{"compound": "Ba2CaAsP", "space_group": "No. 36", "method": "ML-r2SCAN+rVV10", "electron effective mass [mₑ]": 0.46}
{"compound": "In2CrAsO6 (11-2)", "space_group": "No. 14", "method": "ML-DFT (r2SCAN)", "VBM depth below vacuum [eV]": 5.74}